Estimates, from a fitted model

The ML-estimated band gap of K2HClO is 6.90 eV (room temperature). The ML-estimated Debye temperature of I4/mmm Mn2HoGe2 is 399 kelvin (room temperature). The ML-estimated formation energy of Bi2Se2.81Te0.19 (R-3m) is -0.28 eV/at. (room temperature). The ML-estimated index n of RbSr(AlO2)3 is 1.66 (room temperature).